Estimates for ideal, clean interfaces

{"compound": "cubic ErMg(111)/cubic LaPd₃(111) stack", "method": "estimated r2SCAN+rVV10", "work of separation [J/m²]": 2.7}
{"compound": "hexagonal Zn(101̄0)/rhombohedral In₆WO₁₂(0001) stack", "method": "estimated r2SCAN+rVV10", "remark": "this method failed a lab check: work of separation", "work of separation [J/m²]": 0.7}
{"compound": "Cu(111) on top of α-MoB-structured WB(112)", "method": "estimated r2SCAN+rVV10", "remark": "this method has passed no lab check, and failed one on pairs that react", "work of separation [J/m²]": 3.4}
{"compound": "cubic Fe(110)/tetragonal Ni₂B(211) stack", "method": "estimated r2SCAN+rVV10", "work of separation [J/m²]": 4.7}
{"compound": "Fd-3m LaRu2(100) on Pm-3m ScPt3(100)", "method": "estimated r2SCAN+rVV10", "work of separation [J/m²]": 4}
{"compound": "cubic Ti₃InN(110)/cubic ZnTe(100) stack", "method": "estimated r2SCAN+rVV10", "remark": "this method failed a lab check: work of separation", "work of separation [J/m²]": 2.4}
{"compound": "tetragonal CuMnAs(001)/cubic Ni₃Si(100) stack", "method": "estimated r2SCAN+rVV10", "work of separation [J/m²]": 4.2}
{"compound": "I4/mmm In(110) on I-42d MgGeAs2(110)", "method": "estimated r2SCAN+rVV10", "remark": "this method failed a lab check: work of separation", "work of separation [J/m²]": 1}